None of the values below was calculated or measured; each is a machine-learned estimate of what the named method would yield. Some random noise has been added.

The predicted E$_{bind}$ (energy released on pairing) for neutral pair from neutral constituents for the sulfur–scandium complex ($\mathrm{S_{N}}$–$\mathrm{Sc_{i}}$) in c-boron nitride, using ML-DFT-HSE06, is 1.35 eV.
With exchange and correlation described by ML-DFT-HSE06, the defect-defect binding energy for the nearest-neighbour configuration of a single Ti atom replacing W and an added Ru atom on top of the layer in single-layer WSe₂ (remark: all defects neutral) is 2.2 eV.
For a Sn-on-Ge substitution next to a S-on-O substitution in rutile GeO₂, the ML-DFT-HSE06 binding energy (positive if they attract) (between neutral defects) is about 0.14 eV.
The value we adopt for the ML-DFT-HSE06 binding energy (positive if they attract) (between neutral defects) of the Ba–Y complex (Ba_Sr–Y_Ti) in antiferrodistortive SrTiO3 is 0.52 eV.
The ML-DFT-HSE06 data give the pair binding energy for neutral defects (energy released on pairing) for the Bi_Zn-B_i complex in InGaZnO4 (P2/m, an ordered alloy) as -0.2 eV.
The predicted pairing energy (neutral pair from neutral constituents, energy cost of separating the pair) for the F–Al complex (F_i–Al_i) in cubic BAs, using ML-DFT-HSE06, is 1.60 eV.
Based on ML-DFT-HSE06, the defect-defect binding energy for the nearest-neighbour pair of one Zr atom in place of a host Te atom and one B atom adsorbed on the sheet in single-layer MoTe₂ (remark: all defects neutral) is estimated at 1.9 eV.
The binding energy of the complex for neutral defects (positive = bound) obtained with ML-DFT-HSE06 for a complex of Al replacing La and Si replacing La in A-La2O3 is 0.3 eV.
Note on the La-Te pair (La_Mg–Te_O) in B1 magnesium monoxide: binding energy (neutral pair from neutral constituents, > 0 is attractive) with ML-DFT-HSE06 is -0.8 eV.
In ML-DFT-HSE06, the pairing energy (positive means attraction) for neutral defects associated with the Cu-P pair (Cu(i)–P(O)) in beta-gallium oxide is about 1.6 eV.
If ML-DFT-HSE06 is used for a vacancy of S next to H on S's site in zinc-blende ZnS (F-43m), the resulting binding energy E_b (neutral defects, positive if bound) is 2.7 eV.
For a system consisting of the Auᵢ–P(C) complex in 4H-carborundum (P6₃mc, #186), the ML-DFT-HSE06 pairing energy (neutral pair from neutral constituents, positive means attraction) is 1.7 eV.
For a Co_Al-Cu_i pair in theta-Al2O3, the binding energy of the complex for neutral pair from neutral constituents (positive if bound) at the ML-DFT-HSE06 level of theory is 1.53 eV.
For the E$_b$ (neutral pair from neutral constituents, energy cost of separating the pair) of the Nb–Be complex (Nb$_{\mathrm{i}}$–Be$_{\mathrm{La}}$) in rhombohedral LAO (R$\bar{3}$c, rhombohedral), ML-DFT-HSE06 yields 8.76 eV.
For the E_bind for neutral defects (> 0 is attractive) of the P-Se pair (P_N–Se_N) in β-Si3N4, ML-DFT-HSE06 yields 1.3 eV.
The ML-DFT-HSE06 data give the E_b for neutral defects (energy released on pairing) for the chlorine–tantalum complex (Cl_i–Ta_i) in 2H-WSe2 as 1.9 eV.
The association energy (neutral pair from neutral constituents, positive if bound) that ML-DFT-HSE06 assigns to the Hf-vacancy pair (HfIn–VIn) in bixbyite In$_2$O$_3$ is 1.8 eV.
